ScFe$_{2}$/GaAs(001) interface
functional: ML-r2SCAN with HSE06 band edges
remark: this method failed a lab check
φ$_{Bn}$: 0.37 eV

Ni$_{2}$P/AlAs(001) interface
functional: ML-r2SCAN with HSE06 band edges
remark: this method failed a lab check
φ$_{Bn}$: 0.99 eV

CaSn$_{3}$/β-Ga$_{2}$O$_{3}$(001) interface
functional: ML-r2SCAN with HSE06 band edges
remark: this method failed a lab check
φ$_{Bn}$: 0.22 eV

ScH$_{2}$/Ge(111) interface
functional: ML-r2SCAN with HSE06 band edges
remark: this method failed a lab check
φ$_{Bn}$: 0.44 eV

Nb$_{6}$C$_{5}$/Si(110) interface
functional: ML-r2SCAN with HSE06 band edges
remark: this method failed a lab check
φ$_{Bn}$: 0.35 eV

WRh3 on c-BN(110)
functional: ML-r2SCAN with HSE06 band edges
remark: this method failed a lab check
φ$_{Bn}$: 3.06 eV

LaZn/ZnSe(110) interface
functional: ML-r2SCAN with HSE06 band edges
remark: this method failed a lab check
φ$_{Bn}$: 0.36 eV

Pt$_{7}$Cu/AlGaN$_{2}$(10-10) interface
functional: ML-r2SCAN with HSE06 band edges
remark: this method failed a lab check
φ$_{Bn}$: 2.29 eV

Ni/ZnO(0001) interface
functional: ML-r2SCAN with HSE06 band edges
remark: this method failed a lab check
φ$_{Bn}$: 0.66 eV

CoSn$_{2}$/ZnO(10-10) interface
functional: ML-r2SCAN with HSE06 band edges
remark: this method failed a lab check
φ$_{Bn}$: -0.02 eV

Ti2Cu3 on InGaAs2(001)
functional: ML-r2SCAN with HSE06 band edges
remark: this method failed a lab check
φ$_{Bn}$: -0.16 eV

Zr$_{2}$Pd/6H-SiC(000-1) interface
functional: ML-r2SCAN with HSE06 band edges
remark: this method failed a lab check
φ$_{Bn}$: 0.96 eV